# Predictions of a model fitted to DFT for possibly hypothetical materials (not calculations)

SrTa2O6 (Pbam), neutral Ta vacancy, Ta-rich by ML-r2SCAN meta-GGA => formation energy E$_f$ 15.7 eV
barium gallium germanide Ba$_3$Ga$_4$Ge$_2$ (No. 12) by ML-r2SCAN meta-GGA => Drude plasma energy ħΩ_p 2.5 eV
crystalline IrNb on a HfO$_2$ substrate, with 7 O/nm² at the interface by ML-r2SCAN meta-GGA (remark: a learned potential made the glass) => unrelaxed work of adhesion 3.6 J/m²
crystalline IrPt on a HfO$_2$ substrate by ML-r2SCAN meta-GGA (remark: a learned potential made the glass) => unrelaxed work of adhesion 1.4 J/m²
CsSb (P21/c) by ML-G0W0 with spin-orbit coupling => predicted band-gap energy 1.4 eV
CoSbO$_4$ (No. 14) by ML-r2SCAN meta-GGA (remark: without LO-TO splitting) => highest phonon wavenumber at q = 0 (without LO–TO splitting) 773 cm⁻¹
SrHfO$_3$/LaScO$_3$ (substrate: CaZr$_{0.25}$Hf$_{0.75}$O$_3$(001)) by an ML model of a dielectric-dependent hybrid + SOC (remark: this method failed a lab check) => electron barrier from SrHfO$_3$ into LaScO$_3$ 0.4 eV
copper platinum sulfide Cu$_3$Pt$_7$S$_2$ (No. 166), (0001) surface plane by ML-r2SCAN meta-GGA => work function Φ 5.6 eV
hafnium zirconium carbide Hf$_3$ZrC$_4$ (No. 139) by ML-DFT (PBEsol) => predicted band-gap energy 0.0 eV
R3m RbIO3(11-20) on Fm-3m Rb2Se(111) by ML-r2SCAN+rVV10 (remark: this method failed a lab check) => ideal work of separation 0.3 J/m²
magnesium indium iridium oxide Mg$_2$InIrO$_6$ (No. 146), (11$\bar{2}$3) surface plane by ML-r2SCAN meta-GGA => surface formation energy 1.4 J/m²
P-3m1 MgCl2(0001) on Fm-3m Rb2PtCl6(111) by ML-r2SCAN+rVV10 with HSE06 band edges => hole barrier from MgCl$_2$ into Rb$_2$PtCl$_6$ -1.5 eV
Pd-Au compound PdAu (No. 166), (01$\bar{1}$2) surface plane by ML-r2SCAN meta-GGA => work function Φ 5.3 eV
cubic CoSi$_2$(111) on fcc Al(100), coincidence cell 3 by ML-r2SCAN+rVV10 (remark: this method failed a lab check) => ideal work of separation 2.5 J/m²
BaLaPt$_4$GaAl$_3$ (No. 129) by ML-r2SCAN meta-GGA => bulk modulus B$_0$ 81 GPa
Ba3CrFe3MoO12 (Pm) by ML-r2SCAN+U => shear modulus μ 68 GPa
non-crystalline Si$_{0.795}$N$_{0.205}$:H (22 at.% H, 1.966 g/cm3) by ML-r2SCAN+rVV10 (remark: a learned potential made the glass) => formation energy per atom (E$_{form}$) -0.1 eV atom⁻¹
barium fluoride BaF$_2$ (No. 225) by ML-r2SCAN meta-GGA (remark: without LO-TO splitting) => highest phonon wavenumber at q = 0 (without LO–TO splitting) 254 cm⁻¹
Gd$_2$Sc$_6$SiGe$_3$Ru$_4$ (No. 139) by ML-r2SCAN meta-GGA => bulk modulus B$_0$ 106 GPa
Mn$_3$(SbO$_4$)$_2$ (No. 212), (100) surface plane by ML-r2SCAN+U => ionization potential 5.1 eV
non-crystalline W-doped TiO$_2$ (21 cation % W) by ML-r2SCAN meta-GGA (remark: a learned potential made the glass) => static dielectric constant ε$_0$ 25
MgZnSn2As4 (P-1), at 300 K by ML-r2SCAN meta-GGA => phonon thermal conductivity of the isotopically pure crystal 10 W/(m K)
RbTh2(PO4)3 (R-3c) by ML-r2SCAN meta-GGA => ΔE$_f$ -3.1 eV atom⁻¹
copper nickel bismuth fluoride CuNiBi$_2$F$_{10}$ (No. 70) by ML-r2SCAN meta-GGA => effective hole mass 12 m_0